All values below are estimates from a machine-learned model of what the named method would give, not calculations or measurements. Some random noise has been added.

[surrogate hybrid DFT (HSE06)] The binding energy (positive if they attract) (between neutral defects) for the hydrogen–zirconium complex (H_i–Zr_i) in diamond cubic elemental silicon is 1.9 eV.
Note on Ba incorporated on the Si sublattice neighboring interstitial Zn in zinc blende SiGe (ordered alloy phase): complex binding energy (> 0 is attractive) for neutral defects with surrogate hybrid DFT (HSE06) is 3.04 eV.
With the surrogate DFT (r2SCAN) functional, the bulk-to-interface segregation energy for one gallium atom in place of a host Ge atom at the buried interface of LaPt2-covered Ge (111) (remark: an idealized interface) works out to -0.37 eV.
This section concerns the Cd (0001)/B-terminated aluminium diboride-structured ScB2 (11-21) interface after the addition of 1.3e15 hydrogen atoms per square centimetre (remark: not checked against measurements), whose relaxed separation work in surrogate DFT (r2SCAN) is 0.1 J/m^2.
For the binding energy (positive if they attract) (between neutral defects) for Se_O–N_O in rutile SnO₂ (P4₂/mnm), the surrogate hybrid DFT (HSE06) value is 0.9 eV.
Evaluating the segregation energy (final minus initial energy as the dopant leaves the semiconductor interior for the best interface site) for Mo3Si (A15) on Ge (110) with the molybdenum interstitial at the interface (remark: an idealized interface) with surrogate DFT (r2SCAN) gives about -3.3 eV.
Surrogate DFT (r2SCAN) | beryllium occupying one Si site at the interface of Si (001) with an overlayer of Nb3Ge (remark: an idealized interface) | interfacial segregation energy (energy at the preferred interface site, taking the semiconductor interior as zero) | about -1.94 eV
Note on the Cu (111)/Hf-terminated aluminium diboride-structured HfB2 (0001) boundary decorated with a sheet density of 1.3e15 sulfur atoms per cm² (remark: this method has passed no lab check, and failed one on pairs that react): relaxed work of separation (cost per unit area of detaching the film, with the impurity on the more favourable face) with surrogate r2SCAN+rVV10 is 1.6 J/m^2.
